Estimates only: a machine-learned model predicted what each named method would give, and no value below is a calculation or measurement. Some random noise has been added.

The value we adopt for the ML-estimated r2SCAN+rVV10 separation energy per unit area (after relaxation, impurity kept on the side that minimizes the energy) of Cr(110) on CaF2(111) (fluorite structure) with 5.9 atoms of Si per square nanometre trapped beneath the film (remark: this method failed a lab check: a work of adhesion's change between two substrates) is 0.5 J/m².
If you need the relaxed separation energy per unit area for the Cr(110)/Ta-ended TaN(10-12) (tungsten carbide structure) interface with an amount of B equivalent to 0.56 ML (remark: this method has passed no lab check, and failed one on pairs that react), ML-estimated r2SCAN+rVV10 gives 4.68 J/m2.
If you need the binding energy for a single C atom replacing O directly beside N at a site normally held by O in SnO (P4/nmm) (remark: all defects neutral), ML-estimated HSE06 gives -0.1 eV.
Evaluating the association energy (energy released on pairing, with all species neutral) for an interstitial H atom with Sb at a site normally held by S as its nearest neighbour in MoS2 (P63/mmc) with ML-estimated HSE06 gives 1.2 eV.
Entry for Zn occupying one Ge site located at the Ge(001)/Sc5Si3 boundary (remark: an idealized interface): ML-estimated r2SCAN segregation energy = -1.3 eV.
Note on the 1NN complex of interstitial Zn with an extra C atom between lattice sites in 3C-SiC: binding energy (separated minus paired, all defects neutral) with ML-estimated HSE06 is 1.6 eV.
For the Ti-on-B substitution adjacent to the Mn_i defect in bulk hexagonal BN, we find the ML-estimated HSE06 pair binding energy (energy of the isolated neutral defects minus that of the neutral pair) to be about 1.4 eV.
For the relaxed interfacial work of separation of Cr(110) on Ta2O5(111) (B-type pentoxide structure) with B at an areal density of 12.0 nm^-2 between them (remark: this method failed a lab check: a work of adhesion's change between two substrates), ML-estimated r2SCAN+rVV10 yields 1.2 J/m2.
Next is a single Cu interstitial sitting between the Hf3Si2 film and the Si(111) surface (remark: an idealized interface), where ML-estimated r2SCAN puts the best-site segregation energy (interface minus semiconductor interior) at about -2.13 eV.
ML-estimated r2SCAN | interstitial Cu at the interface of Sc5Si3 on Si(111) (remark: an idealized interface) | segregation energy (final minus initial energy as the dopant leaves the semiconductor interior for the best interface site) | about -1.36 eV
Next is the Bi-on-O substitution adjacent to one Zn atom in place of a host Al atom in α-Al2O3, where ML-estimated HSE06 puts the defect binding energy (pair and separate parts all uncharged, positive means bound) at 2.51 eV.
ML-estimated r2SCAN segregation energy per atom (most stable interface position minus a position inside the semiconductor) for HfN on Si(111) with the Zr interstitial at the interface (remark: an idealized interface): -1.5 eV.
Q: What is the ML-estimated HSE06 defect-pair binding energy (all species neutral, positive for attraction) for an extra Mn atom between lattice sites adjacent to As substituting for O in hafnon, HfSiO4? A: 4.6 eV.
The interface segregation energy (referenced to the dopant inside the semiconductor, negative if the best interface site attracts it) for the V3Pd/Ge(110) interface with Bi on the Ge sublattice (remark: an idealized interface), according to ML-estimated r2SCAN, is about -1.5 eV.
In the case of a layer of Ag(111) on a substrate of TaN(001) (rock salt structure) with 6.6 O atoms per square nanometre sandwiched between them (remark: this method has passed no lab check, and failed one on pairs that react), the relaxed work of separation from ML-estimated r2SCAN+rVV10 is 1.4 J/m2.
The ML-estimated r2SCAN+rVV10 value of the work of separation (relaxed, with the impurity staying on whichever surface gives the lower energy) for the interface between Au(001) and α-MoB-type WB(112) containing O at a dose of 5.2e14 cm^-2 (remark: this method has passed no lab check, and failed one on pairs that react) is 0.9 J/m².
Note that the ML-estimated r2SCAN impurity-modified work of separation for Au(001) bonded to IrO2(110) (rutile structure) with B at a coverage of 0.89 ML in between (remark: not checked against measurements) is 1.7 J/m².
If ML-estimated HSE06 is used for a complex of one Cr atom in an interstitial position and one Ru atom in place of a host Si atom at nearest-neighbour separation in silicon, the resulting pair dissociation energy (energy needed to split the neutral pair into isolated neutral defects) is 1.59 eV.
